Output of a DFT surrogate for known or invented materials (not simulated directly)

With ML-r²SCAN+rVV10, we obtain for Bi1 Cs1 Na1 Pt1 (Cmcm, No. 63) a magnetic moment of 0.000 μB/atom. With ML-r²SCAN, we obtain for Al1 Hf3 Pt2 (Pmmm, No. 47) an interband ε2 (0.5 eV) of 60. Calculations on Cd1 In2 N4 Sn1 (I$\bar{4}$2m, No. 121) with ML-r²SCAN yield an interband ε2 (1.25 eV) of 2.66. With ML-r²SCAN+U, we obtain for SrMn3O6 (Cc) an estimated least direct gap slope with log volume of 0.46 eV. With ML-r²SCAN+rVV10, we obtain for NaMgF$_{3}$(001) (Pnma) on an AgAlO$_{2}$(10$\bar{1}$0) (P6$_{3}$/mmc) substrate a shortest distance across of 1.98 Å. With ML-r²SCAN, we obtain for Ba3Rh2Ag3 (P-62m) a permittivity at 633 nm (ε1) of 0.1. With ML-r²SCAN, we obtain for Bi1 O3 Zn1 (R3, No. 146) a largest shear d of 28.5 pC/N. Calculations on Cr2 Sb15 Sn9 Ti1 (Cmmm, No. 65) with ML-r²SCAN+rVV10 yield a states at Fermi level of 0.295 per eV per atom. With ML-r²SCAN, we obtain for Al1 Ga2 O4 (R3m, No. 160) a Poisson ratio of 0.316. With ML-HSE, we obtain for LiAg7Rh8S16 (R-3m) a refractive index of 3.12. Calculations on B6 Ba7 O18 Sn1 (R$\bar{3}$, No. 148) with ML-r²SCAN yield a highest longitudinal phonon frequency at gamma of 1345 cm-1. Calculations on Al on Zn's site in NaZnN (P21/c) with ML-r²SCAN with HSE06 band edges (remark: further charges may be stable) yield a transition level below conduction band (+1/0) of 0.04 eV. Calculations on Ga1 Hf1 Zn2 (P4/mmm, No. 123) with ML-r²SCAN yield a density of 9.8 g/cm³. With ML-r²SCAN+rVV10 shifted to the HSE06 gap, we obtain for Cl1 I1 (Cmcm, No. 63) a refractive index at 589 nm of 2.72. Calculations on ordered Ta$_{1.5}$Nb$_{0.5}$W$_{3}$ (P2$_{1}$/m, No. 11) with ML-r²SCAN yield a volume of 16.6 Å³/atom. With ML-r²SCAN+rVV10 shifted to the HSE06 gap, we obtain for ordered K$_{1.5}$Na$_{0.5}$PaSe$_{3}$ (C2/m, No. 12) an estimated onset above band gap of 0.048 eV. Calculations on Al1 H1 O2 (Pmn2$_{1}$, No. 31) (evaluated at temperature T = 300 K) with ML-r²SCAN+U yield a lattice thermal conductivity (c) of 28.0 W/(m K). With ML-r²SCAN+rVV10 and r²SCAN, we obtain for Fr2GeS3 (P-1) an electron polaron mass of 2.29 m_e. Calculations on Ga(010) on TeO2(100) (paratellurite structure) with ML-r²SCAN+rVV10 (remark: this method failed a lab check) yield a contact angle of 115 degrees. Calculations on In5 Na1 S8 (C2/m, No. 12) with ML-r²SCAN yield an ionic permittivity of 13.7. Calculations on Fe1 Ge1 Li1 Ta1 (F$\bar{4}$3m, No. 216) with ML-r²SCAN shifted to the HSE06 gap yield an onset of direct absorption at 10 per μm of 2.52 eV. Calculations on Ca2 Ga3 Pd1 Pt4 (P$\bar{4}$m2, No. 115) with ML-r²SCAN yield an estimated band gap with spin-orbit coupling of 0.00 eV. Calculations on Fe on Zn's site in Zn4SiSn2GeAs4P4 (P-1) with ML-HSE (remark: further charges may be stable) yield a transition level below conduction band (0/-1) of 0.36 eV. With ML-r²SCAN, we obtain for Ca2 Mn1 Se3 (Cmcm, No. 63) a hole polaron binding of 78 meV. Calculations on Lu4 O11 Rh4 (Pm, No. 6) with ML-r²SCAN + spin-orbit coupling yield a r2SCAN gap with the coupling of 0.31 eV. With ML-r²SCAN, we obtain for MgZn7TeO11 (Cm) (at 300 K) a median free path (heat carriers) of 80 nm. With ML-r²SCAN, we obtain for Ga1 In2 Mg3 Y3 (P$\bar{6}$2m, No. 189) a sunlight absorbed by an opaque piece of 41.7 %. With ML-r²SCAN + spin-orbit coupling, we obtain for Cu1 Mg1 O2 (R$\bar{3}$m, No. 166) a conduction spin splitting of 0.0 meV. Calculations on B1 Ba4 Mn3 O10 (Amm2, No. 38) with ML-r²SCAN+U yield an elastic constant (C33) of 208 GPa. Calculations on Ba1 Li1 Se3 (P2$_{1}$/m, No. 11) with ML-r²SCAN+rVV10 yield a daylight through a 10 nm film of 88 %. Calculations on Ca1 Ge2 Ni1 (Cmcm, No. 63) with ML-r²SCAN yield an interband ε2 (2 eV) of 10.2. Calculations on Fe2 Mn1 W1 (P4/mmm, No. 123) with ML-r²SCAN yield a sunlight absorbed by an opaque piece of 37.9 %.